1. (110) KNa2FeO3 surface (No. 62), from the bulk band edges: ML-HSE06 ionisation energy 4.22 eV
2. (10-14) MgHfO3 surface (No. 148), from the bulk band edges: ML-r2SCAN+rVV10 ionisation energy 7.78 eV
3. (10-17) MgCl2 surface (No. 166), from the bulk band edges: ML-HSE06 ionisation energy 9.11 eV
4. Mg2Zn3SeS4 (Cm), (021) surface, from the bulk band edges: ML-HSE06 ionisation energy 6.80 eV
5. Mg2InSbSe5 (P21), (010) surface, from the bulk band edges: ML-HSE06 ionisation energy 6.11 eV
6. (11-23) BaSrTiO4 surface (No. 160), from the bulk band edges: ML-HSE06 ionisation energy 5.34 eV
7. (001) Sc2ZrS5 surface (No. 62), from the bulk band edges: ML-HSE06 ionisation energy 6.73 eV
8. (11-20) MgGeO3 surface (No. 161), from the bulk band edges: ML-HSE06 ionisation energy 9.35 eV